Surrogate-model predictions

Crystal & Method & Remark & Result \\
\hline
TiN(001) on RuB2(110) (ruthenium diboride structure) & ML-predicted r2SCAN+rVV10 & this method has passed no lab check, and failed one on pairs that react & interfacial cleavage energy 2 J/m² \\
hexagonal NbAu2(11-20)/tetragonal AgAlSe2(110) & ML-predicted r2SCAN+rVV10 & this method failed a lab check: work of separation & work of separation (WoS) 1.7 J/m² \\
Sc(0001) on W2B(101) (CuAl2 structure) & ML-predicted r2SCAN+rVV10 & this method has passed no lab check, and failed one on pairs that react & interfacial cleavage energy 4.5 J/m² \\
cubic YSb(100)/cubic LaRu2(100) & ML-predicted r2SCAN+rVV10 & - & work of separation (WoS) 1.9 J/m² \\
film of Al(111) on Al-terminated 211 MAX-type Ti2AlC(0001) & ML-predicted r2SCAN+rVV10 & this method has passed no lab check, and failed one on pairs that react & interfacial cleavage energy 2.1 J/m² \\
cubic FeCo(110)/cubic Pt(100) & ML-predicted r2SCAN+rVV10 & - & work of separation (WoS) 4.9 J/m² \\
P4/nmm HfSiS(001) on Pm-3n Nb3Te(100) & ML-predicted r2SCAN+rVV10 & - & work of separation (WoS) 1.6 J/m² \\
film of NiAl(110) on MnP-type PdSi(111) & ML-predicted r2SCAN+rVV10 & this method has passed no lab check, and failed one on pairs that react & interfacial cleavage energy 2.5 J/m² \\
cubic ScPt(110)/orthorhombic Ca3Ti2O7(100) & ML-predicted r2SCAN+rVV10 & this method failed a lab check: work of separation & work of separation (WoS) 1.7 J/m² \\
P4/nmm PaAs2(001) on Cmcm BaPd(010) & ML-predicted r2SCAN+rVV10 & - & work of separation (WoS) 1 J/m² \\
tetragonal Hf2Si(001)/cubic SrMg(100) & ML-predicted r2SCAN+rVV10 & - & work of separation (WoS) 2.3 J/m² \\
hexagonal Lu(10-10)/HfO2(011) [Pbca] & ML-predicted r2SCAN+rVV10 & this method failed a lab check: work of separation & work of separation (WoS) 2.7 J/m² \\
Pm-3m YZn(100) on Pm-3m VRh3(100) & ML-predicted r2SCAN+rVV10 & - & work of separation (WoS) 4.1 J/m² \\
cubic Ca(110)/HfO2(100) [Pca2_1] & ML-predicted r2SCAN+rVV10 & this method failed a lab check: work of separation & work of separation (WoS) 1.2 J/m² \\
orthorhombic Cu3Ge(001)/cubic Ag(110) & ML-predicted r2SCAN+rVV10 & - & work of separation (WoS) 2.3 J/m² \\
film of Al(001) on FeB-type HfSi(111) & ML-predicted r2SCAN+rVV10 & this method has passed no lab check, and failed one on pairs that react & interfacial cleavage energy 2.4 J/m² \\
cubic YbIn(110)/orthorhombic ZrSi(111) & ML-predicted r2SCAN+rVV10 & - & work of separation (WoS) 2 J/m² \\
cubic TiRu(111)/cubic HfB12(100) & ML-predicted r2SCAN+rVV10 & - & work of separation (WoS) 4.6 J/m² \\
hexagonal NdGa2(10-12)/hexagonal C(0001) & ML-predicted r2SCAN+rVV10 & - & work of separation (WoS) 0.6 J/m² \\
rhombohedral CaSnF6(01-12)/rhombohedral InF3(01-12) & ML-predicted r2SCAN+rVV10 & - & work of separation (WoS) 1.4 J/m² \\
orthorhombic YGe3(010)/rhombohedral SmSI(0001) & ML-predicted r2SCAN+rVV10 & this method failed a lab check: work of separation & work of separation (WoS) 0.9 J/m² \\
orthorhombic TiB(101)/orthorhombic NiB(110) & ML-predicted r2SCAN+rVV10 & - & work of separation (WoS) 6.1 J/m² \\
P63/mmc Mg(0001) on F-43m SiC(111)B & ML-predicted r2SCAN+rVV10 & this method failed a lab check: work of separation & work of separation (WoS) 2.9 J/m² \\
tetragonal MnPt(001)/cubic ThRh3(110) & ML-predicted r2SCAN+rVV10 & - & work of separation (WoS) 4.6 J/m² \\